Predictions of a model fitted to DFT for possibly hypothetical materials (not calculations).

Task: estimate the ML-r2SCAN with HSE06 band edges result for O vacancy in LiRaVO4 (Pnma) (remark: further charges may be stable).
Answer: (+1/0) charge transition level above the VBM 3.85 eV

Q: What does ML-r²SCAN give for amorphous SiO2-La2O3-TiO2 (21.6 mol% TiO2 and 13.6 mol% La2O3, balance SiO2) (remark: a learned potential made the glass)?
A: The formation energy E_f is -3.16 eV atom⁻¹.

Q: What does ML-r²SCAN give for ZnV3Nb4S12 (P63mc)?
A: The ΔH_f is -1.22 eV atom⁻¹.

Q: What does ML-r²SCAN give for a SnMgSm2O6(131) slab (P21/c) (remark: 4f levels left out)?
A: The ionization energy is 6.25 eV.

Q: What does ML-r2SCAN+rVV10 give for Gd2K2TeS3 (P3m1)?
A: The effective mass (holes) is 0.75 m_0.

Task: estimate the ML-r²SCAN result for VFeCd2O6 (P21/c).
Answer: predicted bandgap 1.26 eV

Task: estimate the ML-r²SCAN result for Pt3Cu3Al3Ti7 (P31m).
Answer: B_0 156 GPa

Task: estimate the ML-r2SCAN+rVV10 with HSE06 band edges result for the TeO3(11-20) [R-3c]/Si(110) [Fd-3m] interface, lattice match 2.
Answer: valence band offset E_v(film) − E_v(substrate) -2.80 eV

Q: What does ML-r2SCAN with HSE06 band edges give for a nitrogen atom occupying an oxygen lattice site in ordered Ba0.8Sr0.2O (I4/m) (under the most favorable growth conditions for the defect) (remark: further charges may be stable)?
A: The energy of defect formation with the Fermi level at the gap centre is 1.13 eV.

Task: estimate the ML-r²SCAN result for Au2AcNa (Fm-3m).
Answer: ΔH_f -0.65 eV atom⁻¹

Q: What does ML-r2SCAN+rVV10 with HSE06 band edges give for a Cr(110) coating on LaScO3(001)?
A: The Schottky barrier to the conduction band is 1.44 eV.

Q: What does ML-r²SCAN give for a RhRuCrSi(210) slab (F-43m)?
A: The WF is 4.35 eV.

Q: What does ML-r2SCAN with HSE06's shift give for amorphous Si0.48Zr0.38Ti0.14O2 (remark: a learned potential made the glass; this method failed a lab check)?
A: The predicted Tauc bandgap E_g is 4.62 eV.

Q: What does ML-r2SCAN+rVV10 give for C17H15N2O2 (Cc)?
A: The B_0 is 13.6 GPa.

Task: estimate the ML-r2SCAN+rVV10 result for a film of Cr2AlC(10-10) [P63/mmc] on Co2Al9(001) [P21/c] (remark: this method failed a lab check).
Answer: W_sep 2.54 J m⁻²

Task: estimate the ML-HSE06 + spin-orbit coupling result for the Si1−xGex (x = 0.75)/Si1−xGex (x = 0.25) heterojunction, strained to Si0.1875Ge0.8125 (001) (remark: this method failed a lab check).
Answer: valence band offset E_v(first layer) − E_v(second layer) 0.26 eV

Q: What does ML-HSE give for a titanium atom occupying an aluminum lattice site in Al4YLaN2O14 (P-1) (remark: further charges may be stable)?
A: The (0/-1) charge transition level above the VBM is 4.61 eV.

Task: estimate the ML-r2SCAN+rVV10 result for amorphous As12In17Te71 (remark: a learned potential made the glass).
Answer: density 5.67 g/cc

Task: estimate the ML-r²SCAN result for ZnB3O4(OH)3 (P21/c) (at 300 K).
Answer: monoisotopic lattice thermal conductivity 2.94 W/mK

Task: estimate the ML-r²SCAN result for amorphous Al76K13Si11 oxide (remark: a learned potential made the glass).
Answer: static k value 7.43

Task: estimate the ML-r2SCAN+rVV10 with HSE06 band edges result for a Hf(0001) coating on BaO-ended BaTiO3(001).
Answer: Schottky barrier to the conduction band 0.02 eV

Q: What does ML-r²SCAN give for NiSb2 on InGaAs2(001)?
A: The interfacial energy σ is 0.81 J m⁻².

Task: estimate the ML-r²SCAN result for the (100) surface of MnCo5Ir6 (Cmmm).
Answer: WF 4.86 eV

Task: estimate the ML-r2SCAN+rVV10 result for ZrS3 monolayer contacted by graphite.
Answer: ideal work of separation (unrelaxed) 0.32 J m⁻²